Output of a DFT surrogate for possibly hypothetical materials (not first-principles results).

ML-PBE0 gives LaZrNbO6 (P2_1/c, no. 14) a static permittivity of 25.7.
ML-r²SCAN+rVV10 gives Ti2PSe2 (R-3m, no. 166) a predicted band gap of 0.00 eV.
ML-r²SCAN with HSE06 band edges predicts that a Si substitutional on B in Cu2AlBS4 (I-4, no. 82) (remark: further charges may be stable) has a transition level above valence band (0/-1) of 2.41 eV.
ML-r2SCAN predicts that CuMgHfO4 (Imma, no. 74) has a bulk modulus of 147 GPa.
ML-r²SCAN with HSE06 band edges predicts that a Mg substitutional on In in copper indium diselenide (CuInSe2) (I-42d, no. 122) (remark: further charges may be stable) has a transition level above valence band (0/-1) of 0.03 eV.
ML-r2SCAN predicts that In3Ga3Bi (R-3, no. 148) has a plasma frequency of 6.32 eV.
ML-r2SCAN gives Ba2MgSe3 (Immm) an electronic permittivity of 5.30.
ML-r2SCAN predicts that Sr2Rh4As3 (I-4m2, no. 119) has a plasma frequency of 2.68 eV.